Q: What does ML-hybrid DFT (HSE06) give for vanadium substituting for germanium in HgCu2GeS4 [Pmn21, no. 31] (remark: further charges may be stable)?
A: The transition level above valence band (0/-1) is 0.64 eV.

Q: What does ML-hybrid DFT (HSE06) give for magnesium substituting for scandium in ScY4La3O12 [R3m, no. 160] (remark: further charges may be stable)?
A: The transition level above valence band (0/-1) is 0.67 eV.

Q: What does ML-r2SCAN+rVV10 with HSE06 band edges give for boron substituting for tellurium in Nb2SiTe4 [P21/c, no. 14] (remark: further charges may be stable)?
A: The transition level above valence band (0/-1) is 0.13 eV.

Q: What does ML-r2SCAN+rVV10 with HSE06 band edges give for dysprosium substituting for silver in AgBa2As [Fm-3m, no. 225] (remark: further charges may be stable; 4f levels left out)?
A: The transition level above valence band (0/-1) is 0.51 eV.

Q: What does ML-r2SCAN+rVV10 with HSE06 band edges give for antimony substituting for selenium in kesterite SnZnCuAgSe4 (remark: further charges may be stable)?
A: The transition level above valence band (0/-1) is 0.52 eV.

Q: What does ML-r2SCAN+rVV10 with HSE06 band edges give for N on Te's site in BaYAgTe3 [Cmcm] (remark: further charges may be stable)?
A: The transition level above valence band (0/-1) is 0.00 eV.

Task: estimate the ML-r2SCAN with HSE06 band edges result for nitrogen substituting for oxygen in Zn2SiO4 [Pnma, no. 62] (remark: further charges may be stable).
Answer: transition level above valence band (0/-1) 3.13 eV

Task: estimate the ML-hybrid DFT (HSE06) result for carbon substituting for zirconium in TcZr7O16 [P1, no. 1] (remark: further charges may be stable).
Answer: transition level above valence band (0/-1) 2.94 eV

Q: What does ML-r2SCAN with HSE06 band edges give for Mn on In's site in In3AlP4 [P-43m] (remark: further charges may be stable)?
A: The transition level above valence band (0/-1) is 0.53 eV.

Q: What does ML-hybrid DFT (HSE06) give for antisite lanthanum on the molybdenum sublattice in MoLa3O7 [Cmcm, no. 63] (remark: further charges may be stable)?
A: The transition level above valence band (0/-1) is 0.79 eV.

Q: What does ML-r2SCAN with HSE06 band edges give for lithium substituting for zinc in Zn2BaP2 [P-3m1, no. 164] (remark: further charges may be stable)?
A: The transition level above valence band (0/-1) is 0.01 eV.

Q: What does ML-DD-RSH-CAM give for nitrogen substituting for oxygen in HgCu2GeO2S2 [Fmm2, no. 42] (remark: further charges may be stable)?
A: The transition level above valence band (0/-1) is 0.87 eV.